Surrogate-model predictions for materials that may not exist (not first-principles results):

Task: estimate the ML-HSE06 + SOC result for the GaAs₁₋ₓSbₓ (x = 0.1875)–Al₀.₄₃₇₅Ga₀.₅₆₂₅As₀.₇₅P₀.₂₅ heterointerface (substrate: Al₀.₃₇₅Ga₀.₆₂₅P(001)) (remark: this method failed a lab check).
Answer: electron barrier from the first layer into the second -0.04 eV

Task: estimate the ML-HSE06 + SOC result for the ZnₓMg₁₋ₓSe (x = 0.6875)–Al₀.₀₆₂₅Ga₀.₉₃₇₅As₀.₇₅P₀.₂₅ heterointerface (substrate: GaAs(001)) (remark: this method failed a lab check).
Answer: electron barrier from the first layer into the second 0.02 eV

Task: estimate the ML-HSE06 + SOC result for the GaAs₁₋ₓSbₓ (x = 0.6875)–In₀.₈₁₂₅Al₀.₁₈₇₅As₀.₇₅Sb₀.₂₅ heterointerface (substrate: GaSb(001)) (remark: this method failed a lab check).
Answer: electron barrier from the first layer into the second -0.25 eV

Task: estimate the ML-HSE06 + SOC result for the InAs–InAs₁₋ₓPₓ (x = 0.25) heterointerface (substrate: InP(001)) (remark: this method failed a lab check).
Answer: electron barrier from the first layer into the second 0.12 eV

Task: estimate the ML-HSE06 + SOC result for the In₀.₁₈₇₅Al₀.₈₁₂₅As₀.₅P₀.₅–GaAs₁₋ₓPₓ (x = 0.1875) heterointerface (substrate: GaAs(110)) (remark: this method failed a lab check).
Answer: electron barrier from the first layer into the second 0.00 eV

Task: estimate the ML-HSE06 + SOC result for In0.625Al0.25Ga0.125P/GaAs on GaAs(110) (remark: this method failed a lab check).
Answer: electron barrier from the first layer into the second -0.23 eV

Q: What does ML-HSE06 + SOC give for AlAs0.625P0.375/Si0.875Ge0.0625Sn0.0625 on Si(110) (remark: this method failed a lab check)?
A: The electron barrier from the first layer into the second is -0.05 eV.

Task: estimate the ML-HSE06 + SOC result for the ZnₓCd₁₋ₓTe (x = 0.625)–GaSb heterointerface (substrate: AlSb(001)) (remark: this method failed a lab check).
Answer: electron barrier from the first layer into the second -0.42 eV

Q: What does ML-HSE06 + SOC give for InP/In0.875Al0.125As0.5Sb0.5 on InP(110) (remark: this method failed a lab check)?
A: The electron barrier from the first layer into the second is 0.03 eV.

Q: What does ML-HSE06 + SOC give for the GaAs₁₋ₓPₓ (x = 0.6875)–GaAs₁₋ₓPₓ (x = 0.5625) heterointerface (substrate: GaP(110)) (remark: this method failed a lab check)?
A: The electron barrier from the first layer into the second is -0.04 eV.

Task: estimate the ML-HSE06 + SOC result for the In₀.₃₇₅Ga₀.₆₂₅As₀.₀₆₂₅Sb₀.₉₃₇₅–InₓGa₁₋ₓSb (x = 0.1875) heterointerface (substrate: InP(110)) (remark: this method failed a lab check).
Answer: electron barrier from the first layer into the second 0.10 eV

Q: What does ML-HSE06 + SOC give for the Hg₀.₆₈₇₅Zn₀.₃₁₂₅S₀.₀₆₂₅Te₀.₉₃₇₅–CdS₁₋ₓTeₓ (x = 0.875) heterointerface (substrate: CdTe(001)) (remark: this method failed a lab check)?
A: The electron barrier from the first layer into the second is 0.63 eV.

Task: estimate the ML-HSE06 + SOC result for Si0.03125Ge0.96875/In0.1875Ga0.8125As on Si0.4375Ge0.5625(001) (remark: this method failed a lab check).
Answer: electron barrier from the first layer into the second -0.22 eV

Q: What does ML-HSE06 + SOC give for the In₀.₃₁₂₅Ga₀.₆₈₇₅As₀.₇₅Sb₀.₂₅–Al₀.₅Ga₀.₅As₀.₃₇₅Sb₀.₆₂₅ heterointerface (substrate: InP(001)) (remark: this method failed a lab check)?
A: The electron barrier from the first layer into the second is 0.87 eV.

Q: What does ML-HSE06 + SOC give for the MgₓZn₁₋ₓO (x = 0.25)–AlₓGa₁₋ₓN (x = 0.75) heterointerface (substrate: GaN(0001)) (remark: this method failed a lab check)?
A: The electron barrier from the first layer into the second is 0.96 eV.

Q: What does ML-HSE06 + SOC give for the In₀.₃₁₂₅Ga₀.₆₈₇₅As₀.₃₇₅Sb₀.₆₂₅–AlAs₁₋ₓSbₓ (x = 0.875) heterointerface (substrate: In₀.₇₅Al₀.₂₅As(001)) (remark: this method failed a lab check)?
A: The electron barrier from the first layer into the second is 0.65 eV.